triclinic AgCa2Co2Cu2F15 (space group P1) by ML-r2SCAN+U => mean electron effective mass 20.0 m_e
monoclinic gallium vanadate (GaVO4) (space group C2/m), (1 0 0) slab, from the bulk band edges by ML-HSE06 => ionization energy 10.31 eV
β-Lu2O3–β-(InxGa1−x)2O3 (x = 0.125) heterointerface, (001) orientation, at the in-plane lattice constant of β-Al1.25Ga0.75O3 by an ML model of a dielectric-dependent hybrid with spin–orbit coupling (remark: this method failed a lab check) => hole barrier from the first layer into the second 0.69 eV
tetragonal As4BeSn2Zn (space group I-4), missing As atom by ML-r2SCAN with HSE06 band edges (remark: further charges may be stable) => transition level above valence band (0/-1) 0.52 eV
Ti3Pt contact on Ge(001) by ML-r2SCAN with HSE06 band edges (remark: this method failed a lab check) => electron barrier 0.44 eV
In0.5Al0.0625Ga0.4375As–InxAl1−xAs (x = 0.625) heterointerface, (001) orientation, at the in-plane lattice constant of In0.375Al0.625As by ML-HSE06 with spin–orbit coupling (remark: this method failed a lab check) => hole barrier from the first layer into the second 0.11 eV
rhombohedral Ce3LaNa4S8 (space group R-3m), missing Na atom by ML-HSE06 (remark: further charges may be stable) => transition level above valence band (0/-1) 0.56 eV
P4/nmm LaOF(100)/Fm-3m PbTe(100) interface by ML-r2SCAN+rVV10 with HSE06 band edges => valence offset (film less substrate) -2.66 eV
Y-terminated aluminium diboride-type YB2(0001) covered by CuZn(110) by ML-r2SCAN+rVV10 (remark: this method failed a lab check) => work of separation 2.92 J/m²
orthorhombic B2MnSi3 (space group C2221), (3 1 1) slab by ML-r2SCAN => surface energy 1.73 J/m2
SiO2–Zn3Os interface by ML-r2SCAN (remark: a learned potential made the glass) => unrelaxed work of separation 0.38 J/m²
tetragonal La2Sn (space group P42/mnm) by ML-HSE06 => estimated band gap 0.00 eV
F-43m ZnTe(100) on Fm-3m CaF2(111) by ML-r2SCAN+rVV10 with HSE06 band edges => valence offset (film less substrate) 5.54 eV
monoclinic arsenic trisulfide (As2S3) (space group P21/c), S self-interstitial, growth conditions giving the lowest defect formation energy by ML-r2SCAN with HSE06 band edges (remark: further charges may be stable) => formation energy with Fermi level in mid gap 0.79 eV
ZrO2–crystalline TcNb interface, with 4.5 O/nm² at the interface by ML-r2SCAN (remark: a learned potential made the glass) => unrelaxed work of separation 3.22 J/m²
Zn0.75Cd0.25S0.75Te0.25–Al0.6875Ga0.3125As0.6875P0.3125 heterointerface, (001) orientation, at the in-plane lattice constant of AlAs0.375Sb0.625 by ML-HSE06 with spin–orbit coupling (remark: this method failed a lab check) => electron barrier from the first layer into the second 0.17 eV
tetragonal sodium hydrosulfide (NaSH) (space group I4/m) by ML-r2SCAN => electronic permittivity by r2SCAN 3.02
trigonal AlGe2InSr (space group P3m1), (01-13) slab by ML-r2SCAN => work function 3.67 eV
triclinic CuO7Pr4 (space group P-1), (1 1 0) slab by ML-r2SCAN => surface energy 0.98 J/m2
Fm-3m Cu(111) on R-3m B6P(10-11) by ML-r2SCAN+rVV10 (remark: this method failed a lab check) => work of separation 3.24 J/m²
trigonal Ga2PTe (space group P-3m1) by ML-HSE06+D3 => estimated band gap 0.92 eV
tetragonal AuHf4Rh (space group P4/mmm) by ML-r2SCAN => shear modulus 61 GPa
TaC(100)/1L-WS2 junction by ML-r2SCAN+rVV10 with HSE06 band edges (remark: this method failed a lab check) => electron barrier 0.22 eV
ZrScTa8Te10 (space group P4/mmm) by ML-r2SCAN => estimated band gap 0.00 eV